Properties predicted by machine learning for known or invented materials (not calculations):

glassy (Ga$_{2}$O$_{3}$)$_{0.212}$(MgO)$_{0.315}$(SnO$_{2}$)$_{0.291}$(WO$_{3}$)$_{0.182}$ by ML-r²SCAN+rVV10 (remark: a learned potential made the glass) → formation energy -2.18 eV atom⁻¹
glassy (Al$_{2}$O$_{3}$)$_{0.266}$(SiO$_{2}$)$_{0.405}$(HfO$_{2}$)$_{0.329}$ by ML-r²SCAN+rVV10 (remark: a learned potential made the glass) → formation energy -3.24 eV atom⁻¹
glassy Ga$_{15}$Te$_{76}$Se$_{9}$ (at.%) by ML-r²SCAN+rVV10 (remark: a learned potential made the glass) → formation energy -0.07 eV atom⁻¹
glassy La$_{0.61}$Hf$_{0.39}$O$_{0.68}$N$_{0.68}$ by ML-r²SCAN+rVV10 (remark: a learned potential made the glass) → formation energy -2.63 eV atom⁻¹
glassy (HfO$_{2}$)$_{0.71}$(Al$_{2}$O$_{3}$)$_{0.258}$(Ta$_{2}$O$_{5}$)$_{0.032}$ by ML-r²SCAN+rVV10 (remark: a learned potential made the glass) → formation energy -3.51 eV atom⁻¹
glassy Si$_{0.41}$B$_{0.38}$Zr$_{0.15}$Al$_{0.06}$O$_{1.38}$N$_{0.26}$ by ML-r²SCAN+rVV10 (remark: a learned potential made the glass) → formation energy -2.58 eV atom⁻¹
glassy (SnO$_{2}$)$_{0.525}$(Ga$_{2}$O$_{3}$)$_{0.15}$(SiO$_{2}$)$_{0.225}$(Li$_{2}$O)$_{0.1}$ by ML-r²SCAN+rVV10 (remark: a learned potential made the glass) → formation energy -2.09 eV atom⁻¹
melt-quenched amorphous Cu$_{64}$In$_{36}$ (at.%) by ML-r²SCAN (remark: a learned potential made the glass) → formation energy 0.09 eV atom⁻¹